Estimates for ideal, clean interfaces

Formula  Method  Remark  Work of separation (WoS) [J/m^2]
trigonal CaCd2P2(10-11) on a SnSe(100) [Pnma] substrate  ML-r2SCAN+rVV10  -  0.5
body-centered cubic W(110) on a trirutile MgSb2O6(100) substrate  ML-r2SCAN+rVV10  this method failed a lab check: work of separation  3.7
cubic Y2Ti2O7(100) on a cubic MgTe2(100) substrate  ML-r2SCAN+rVV10  -  0.9
Pnma NiSi(001) on Pmc21 ScAlN2(010) [wurtzite (10-10)]  ML-r2SCAN+rVV10  this method failed a lab check: work of separation  3.8
tetragonal Hf5Te4(110) on a cubic SrPd2(100) substrate  ML-r2SCAN+rVV10  -  1.6
Pm-3m ThTe(110) on P-4m2 Si3Ge(112) [diamond structure (110)]  ML-r2SCAN+rVV10  this method failed a lab check: work of separation  2.2
cubic AlAs(110) on a trigonal BaMg2Bi2(10-11) substrate  ML-r2SCAN+rVV10  -  0.6
face-centered cubic Au(111) on a body-centered tetragonal Pa(110) substrate  ML-r2SCAN+rVV10  -  3.3
cubic ScPd3(111) on an orthorhombic PtF4(100) substrate  ML-r2SCAN+rVV10  this method failed a lab check: work of separation  2.3
pyrochlore Bi2Ru2O7(110) on an orthorhombic Sr2SnS4(010) substrate  ML-r2SCAN+rVV10  this method failed a lab check: work of separation  1
cubic Nb3Sn(100) on an orthorhombic perovskite YScO3(100) substrate  ML-r2SCAN+rVV10  this method failed a lab check: work of separation  1.8
tetragonal TiH2(101) on a rhombohedral KNdTe2(10-14) substrate  ML-r2SCAN+rVV10  this method failed a lab check: work of separation  0.7
P63/mmc InGaO3(11-20) on Cmcm SnSe(010)  ML-r2SCAN+rVV10  -  1
cubic VN(100) on an orthorhombic Ag3Sn(100) substrate  ML-r2SCAN+rVV10  -  1.1
hexagonal ZrNi3(10-10) on a CaCu5-type ThIr5(11-21) substrate  ML-r2SCAN+rVV10  -  4.6
L12 VRh3(100) on a kesterite-type Cu2ZnGeTe4(001) substrate  ML-r2SCAN+rVV10  this method failed a lab check: work of separation  3.2
Imm2 Cu2SnTe3(010) on P63/mcm Ti5Si3(10-10)  ML-r2SCAN+rVV10  -  2.2
monoclinic BaBiO3(001) on a trigonal Ge2As2Te5(0001) substrate  ML-r2SCAN+rVV10  -  0.3
tetragonal TaP(101) on a B1 NdSb(100) substrate  ML-r2SCAN+rVV10  -  1.8
orthorhombic ScGe2(010) on a cubic TiPtGe(100) substrate  ML-r2SCAN+rVV10  this method failed a lab check: work of separation  2.7
P-6m2 MoP(10-10) on Pnnm PtGe2(101)  ML-r2SCAN+rVV10  -  2.1
orthorhombic V3B4(110) on an orthorhombic IrSi(101) substrate  ML-r2SCAN+rVV10  -  3.6
cubic Li2S(110) on a rhombohedral BiFeO3(11-20) substrate  ML-r2SCAN+rVV10  -  1.6
Cu3Au-type NbIr3(110) on an orthorhombic ScGe2(021) substrate  ML-r2SCAN+rVV10  -  4.3